| compound | symmetry | method | result |
|---|---|---|---|
| Ba$_{2}$AlSbAs | P2$_{1}$/m | ML-r2SCAN+rVV10 | plasma energy 2.19 eV |
| LaCu$_{3}$P$_{2}$ | C2/m | ML-DFT (r2SCAN) | plasma energy 1.58 eV |
| SrSn2V3 | P6/mmm | ML-DFT (r2SCAN) | plasma energy 2.22 eV |
| ZnPt$_{2}$Al$_{8}$ | C2/m | ML-DFT (r2SCAN) | plasma energy 4.88 eV |
| SrPdAgGa2 | P4/nmm | ML-DFT (r2SCAN) | plasma energy 5.02 eV |
| AgPbSe2 | P4/mmm | ML-DFT (r2SCAN) | plasma energy 4.71 eV |
| La$_{3}$Al$_{21}$GaIr$_{4}$Rh | P2/m | ML-DFT (r2SCAN) | plasma energy 2.92 eV |
| CrRhNi | Imm2 | ML-DFT (r2SCAN) | plasma energy 3.47 eV |
| SnCu9Ac2 | R-3m | ML-DFT (r2SCAN) | plasma energy 3.38 eV |
| Sc$_{4}$Nb$_{5}$C$_{4}$N$_{5}$ | I4mm | ML-DFT (r2SCAN) | plasma energy ħω_p (r2SCAN) 4.77 eV |
| ordered Sr$_{0.75}$Ca$_{0.25}$MnAl$_{2}$Pt | P$\bar{6}$m2 | ML-DFT (r2SCAN) | plasma energy 3.10 eV |
| TaWAl | Fmm2 | ML-DFT (r2SCAN) | plasma energy 2.94 eV |